ML-r2SCAN+rVV10 predicts that non-crystalline Si<sub>9</sub>C<sub>63</sub>H<sub>28</sub> (at.%, 1.890 g/cm3) (remark: a learned potential made the glass) has a ΔE<sub>f</sub> of 0.27 eV atom⁻¹. ML-r2SCAN+rVV10 gives non-crystalline In<sub>36</sub>Te<sub>64</sub> (remark: a learned potential made the glass) a ΔE<sub>f</sub> of -0.27 eV atom⁻¹. ML-r2SCAN+rVV10 predicts that non-crystalline 72SnO<sub>2</sub>·15ZnO·13WO<sub>3</sub> (remark: a learned potential made the glass) has a ΔE<sub>f</sub> of -1.79 eV atom⁻¹. ML-r2SCAN+rVV10 predicts that non-crystalline Si<sub>85</sub>C<sub>15</sub> (2.257 g/cm3) (remark: a learned potential made the glass) has a ΔE<sub>f</sub> of 0.32 eV atom⁻¹. ML-r2SCAN+rVV10 gives amorphous Ge24S61Te15 (remark: a learned potential made the glass) a ΔE<sub>f</sub> of -0.17 eV atom⁻¹. ML-r2SCAN+rVV10 predicts that non-crystalline 45ZrO<sub>2</sub>·40BaO·15MgO (remark: a learned potential made the glass) has a ΔE<sub>f</sub> of -3.39 eV atom⁻¹. ML-r2SCAN+rVV10 gives non-crystalline Ge<sub>4</sub>As<sub>59</sub>Sb<sub>10</sub>Te<sub>27</sub> (remark: a learned potential made the glass) a ΔE<sub>f</sub> of 0.11 eV atom⁻¹. ML-r2SCAN+rVV10 predicts that non-crystalline 22In<sub>2</sub>O<sub>3</sub>·32.9SnO<sub>2</sub>·26.8ZnO·18.3GeO<sub>2</sub> (remark: a learned potential made the glass) has a ΔE<sub>f</sub> of -1.74 eV atom⁻¹. ML-r2SCAN+rVV10 gives non-crystalline Ge<sub>24</sub>As<sub>13</sub>Te<sub>63</sub> (remark: a learned potential made the glass) a ΔE<sub>f</sub> of 0.07 eV atom⁻¹. ML-r2SCAN+rVV10 gives non-crystalline 59.3SiO<sub>2</sub>·27.5SrO·5.8P<sub>2</sub>O<sub>5</sub>·7.4GeO<sub>2</sub> (remark: a learned potential made the glass) a ΔE<sub>f</sub> of -2.93 eV atom⁻¹. ML-r2SCAN+rVV10 gives non-crystalline 81.4GeO<sub>2</sub>·13Nb<sub>2</sub>O<sub>5</sub>·5.6TiO<sub>2</sub> (remark: a learned potential made the glass) a ΔE<sub>f</sub> of -2.07 eV atom⁻¹. ML-r2SCAN+rVV10 gives amorphous Si6Te23S71 (remark: a learned potential made the glass) a ΔE<sub>f</sub> of -0.01 eV atom⁻¹. ML-r2SCAN+rVV10 predicts that amorphous Si63H26N11 at 2.014 g/cm³ (remark: a learned potential made the glass) has a ΔE<sub>f</sub> of -0.01 eV atom⁻¹. ML-r²SCAN gives amorphous Zr75Ca25 (remark: a learned potential made the glass) a ΔE<sub>f</sub> of 0.23 eV atom⁻¹. ML-r2SCAN+rVV10 predicts that non-crystalline 95.3WO<sub>3</sub>·4.7Ta<sub>2</sub>O<sub>5</sub> (remark: a learned potential made the glass) has a ΔE<sub>f</sub> of -2.26 eV atom⁻¹. ML-r2SCAN+rVV10 predicts that non-crystalline 34.2In<sub>2</sub>O<sub>3</sub>·43GeO<sub>2</sub>·12.1SiO<sub>2</sub>·10.7SnO<sub>2</sub> (remark: a learned potential made the glass) has a ΔE<sub>f</sub> of -1.88 eV atom⁻¹.